Note: every value here is a machine-learned estimate of the named method's result; none was calculated or measured. Some random noise has been added.

Within the ML-HSE06 approximation, the binding energy (positive if they attract) (between neutral defects) for H on O's site next to Sb on O's site in alpha-SnO (P4/nmm) takes the value 0.8 eV.
ML-HSE06 binding energy (positive if they attract) (between neutral defects) for a complex of a scandium substitutional on titanium and a titanium vacancy defect in tetragonal SrTiO3 (I4/mcm, #140): about -1.3 eV.
Method: ML-HSE06; property: E<sub>b</sub> (neutral pair from neutral constituents, positive = bound); structure: a cadmium–scandium defect pair (Cd<sub>Ti</sub>–Sc<sub>Sr</sub>) in tetragonal SrTiO<sub>3</sub>; value: about 3.3 eV.
[ML-HSE06] The binding energy (positive if they attract) (between neutral defects) for La on Al's site next to interstitial Li in theta-Al2O3 (C2/m) is about 0.3 eV.
ML-HSE06 predicts the pair binding energy for neutral defects (energy released on pairing) for the copper–antimony complex (Cu_Ga–Sb_P) in gallium monophosphide (GaP) to be 0.4 eV.
Entry for the (Oᵢ–Nᵢ) defect complex in cubic yttrium oxide (Ia3̄, no. 206): ML-HSE06 association energy for neutral defects (positive means attraction) = 1.9 eV.
For the association energy for neutral defects (positive if bound) for Re on the Al site next to the Nb interstitial (Re_Al–Nbᵢ) in wurtzite aluminum nitride, the ML-HSE06 value is 2.3 eV.
The ML-HSE06 number for the pairing energy (isolated defects minus complex) for neutral pair from neutral constituents of phosphorus-site antimony complexed with phosphorus-site tellurium in zincblende InP is about 0.55 eV.
System: H on O's site next to Si on Zr's site in monoclinic ZrO2 (P21/c); functional: ML-HSE06; association energy for neutral defects (positive = bound): 0.0 eV.
Our ML-HSE06 estimate of the Eb for neutral defects (positive if bound) for a pair made of an iron-for-aluminum substitution and the copper interstitial in alpha-Al₂O₃ is about 2.6 eV.
Turning to a pair made of Si on the N site and Mn in an interstitial position in zincblende BN, the ML-HSE06 binding energy (positive if they attract) (between neutral defects) amounts to about 4.4 eV.
With the ML-HSE06 functional, the complex binding energy (energy cost of separating the pair) for neutral pair from neutral constituents for a W self-interstitial neighboring Te on the Se site in 2H-tungsten diselenide (P6₃/mmc, No. 194) works out to -0.58 eV.
Estimated pairing energy (positive = bound) for neutral pair from neutral constituents for the lithium–magnesium complex (Li_{i}–Mg_{Hf}) in ferroelectric orthorhombic HfO2 (ML-HSE06): 5.8 eV.
